- Zn in P63/mmc, dilute Nb solute: ML-r²SCAN solution enthalpy referenced to the pure solute element 0.44 eV
- In0.375Al0.375Ga0.25As/In0.375Al0.625As on GaSb(110): ML-HSE06 + spin-orbit coupling (remark: this method failed a lab check) valence band step from the second layer to the first layer 0.11 eV
- monoclinic AgAs3S5 in C2/m: ML-r²SCAN estimated VBM–CBM gap 0.45 eV
- orthorhombic MnGe2Se4(100) surface in Ama2: ML-r²SCAN γ_surf 0.18 J/m²